# Properties predicted by machine learning for possibly hypothetical materials (not simulated directly)

Calculations on the (130) face of AlPdZn (space group Cmcm, No. 63) with ML-DFT (r2SCAN) yield a tensile surface stress averaged over directions of 2.22 N/m.
With ML-DFT (r2SCAN), we obtain for the (110) surface of KInCr4Se8 (space group F-43m) a tensile surface stress averaged over directions of 0.22 N/m.
Calculations on the (201) face of Ba₆Y₂Al₄O₁₅ (space group C2, No. 5) with ML-DFT (r2SCAN) yield a tensile surface stress averaged over directions of 0.13 N/m.
Calculations on the (001) face of Ba₅Cr₄In₆Fe₅S₂₅ (space group P-1, No. 2) with ML-DFT (r2SCAN) yield a tensile surface stress averaged over directions of 0.22 N/m.
With ML-DFT (r2SCAN), we obtain for the (001) face of K₂Pt₂Ge (space group C2/c, No. 15) a tensile surface stress averaged over directions of 1.13 N/m.
With ML-DFT (r2SCAN), we obtain for the (011) surface of MnNiO3 (space group Cmcm) a tensile surface stress averaged over directions of 0.86 N/m.
Calculations on the (100) face of HfBi (space group Fm-3m, No. 225) with ML-r2SCAN+rVV10 yield a tensile surface stress averaged over directions of 1.82 N/m.
With ML-DFT (r2SCAN), we obtain for the (110) surface of ErPd3Ge2 (space group Imma) a tensile surface stress averaged over directions of 1.37 N/m.
With ML-DFT (r2SCAN), we obtain for the (01-1) face of CsRbTl₂F₄ (space group P-1, No. 2) a tensile surface stress averaged over directions of 0.12 N/m.
Calculations on the (10-11) surface of ZrNi3Sn2Te4 (space group R-3m) with ML-DFT (r2SCAN) yield a tensile surface stress averaged over directions of 0.32 N/m.
With ML-DFT (r2SCAN), we obtain for the (001) face of SrHf₄Cr₄In₃Cu₁₂ (space group P4₂/n, No. 86) a tensile surface stress averaged over directions of 1.11 N/m.
Calculations on the (101) surface of Ag3AlTe4 (space group I-42m) with ML-DFT (r2SCAN) yield a tensile surface stress averaged over directions of 0.26 N/m.
Calculations on the (100) face of Nb₃Ga (space group Pm-3n, No. 223) with ML-DFT (r2SCAN) yield a tensile surface stress averaged over directions of 2.38 N/m.
With ML-DFT (r2SCAN), we obtain for the (11-20) face of ZnAlAsSe (space group R3m, No. 160) a tensile surface stress averaged over directions of 0.46 N/m.
With ML-DFT (r2SCAN), we obtain for the (110) face of Zn₂SrO₄ (space group Fd-3m, No. 227) a tensile surface stress averaged over directions of 0.30 N/m.
With ML-DFT (r2SCAN), we obtain for the (10-12) face of La₃Sc₃SbTe₂As (space group P-3m1, No. 164) a tensile surface stress averaged over directions of 0.93 N/m.
Calculations on the (010) face of Sr₃Mg₂As₄ (space group C2/m, No. 12) with ML-r2SCAN+rVV10 yield a tensile surface stress averaged over directions of 0.25 N/m.
With ML-r2SCAN+rVV10, we obtain for the (010) face of Sr₂LiSc₃USb₃S₁₄ (space group C2/c, No. 15) a tensile surface stress averaged over directions of 0.26 N/m.
With ML-DFT (r2SCAN), we obtain for the (210) face of NiPtCuAl (space group F-43m, No. 216) a tensile surface stress averaged over directions of 2.58 N/m.
With ML-DFT (r2SCAN), we obtain for the (211) face of Ca₃Si₂ (space group P4/mbm, No. 127) a tensile surface stress averaged over directions of 0.39 N/m.
With ML-r2SCAN+rVV10, we obtain for the (221) surface of NaCdAuS2 (space group Cmme) a tensile surface stress averaged over directions of 0.20 N/m.
Calculations on the (110) surface of CaHf (space group I4/mmm) with ML-DFT (r2SCAN) yield a tensile surface stress averaged over directions of 0.61 N/m.
With ML-DFT (r2SCAN), we obtain for the (010) face of Sc₂Rh₂Al₃ (space group C2/m, No. 12) a tensile surface stress averaged over directions of 1.20 N/m.
Calculations on the (001) face of CuInGa₄Se₈ (space group P-42m, No. 111) with ML-r2SCAN+rVV10 yield a tensile surface stress averaged over directions of 0.10 N/m.
With ML-DFT (r2SCAN), we obtain for the (10-10) face of Ba₃Ga₂In₃ (space group P6₃/mmc, No. 194) a tensile surface stress averaged over directions of 0.48 N/m.
Calculations on the (110) surface of CuRuSiS4 (space group Imma) with ML-DFT (r2SCAN) yield a tensile surface stress averaged over directions of 0.39 N/m.
Calculations on the (111) surface of CuSb2 (space group Pa-3) with ML-DFT (r2SCAN) yield a tensile surface stress averaged over directions of 0.78 N/m.
With ML-DFT (r2SCAN), we obtain for the (10-14) face of Ba₃SrPtO₆ (space group R-3c, No. 167) a tensile surface stress averaged over directions of 0.76 N/m.
Calculations on the (40-1) face of NiHf₂O₅ (space group C2/m, No. 12) with ML-DFT (r2SCAN) yield a tensile surface stress averaged over directions of 1.58 N/m.
With ML-DFT (r2SCAN), we obtain for the (102) face of Ca₂SnSiAs₄ (space group I-42m, No. 121) a tensile surface stress averaged over directions of 0.75 N/m.
Calculations on the (001) surface of CaSc2Ge2 (space group I4/mmm) with ML-DFT (r2SCAN) yield a tensile surface stress averaged over directions of 0.75 N/m.
With ML-DFT (r2SCAN), we obtain for the (411) face of Ca122 (space group I4/mmm, No. 139) a tensile surface stress averaged over directions of 0.68 N/m.